Estimates, from a fitted model

# ML-estimated fundamental band gap [eV]
KBaF₃ [Pm-3m] is 10.01
Cu₂.₉₄Ni₀.₀₆N [Pm-3m] is 1.28
Bi₂Se₁.₆S₁.₄ is 0.64
CsSb0.04As0.96PbO4 is 3.80
ErBrO [P4/nmm] is 5.59
Sc₆Te₀.₈Se₀.₂S₁₂ is 1.76
KCa₂TiC₂S₀.₅O₇.₅F is 3.32
In₀.₁Ga₀.₉As is 1.26
Li₁.₅K₃.₅ReO₆ is 2.65
LaBaAgS₃ is 2.67
SrBaC₂O₆ is 6.34
NaY₂O₃Cl is 5.58
CaGa₂SeO₃ is 3.58
BaZnGeS4 is 3.55
LiYS₂ [R-3m] is 3.59
Pb0.94Sn0.06Se0.9Te0.1 is 0.16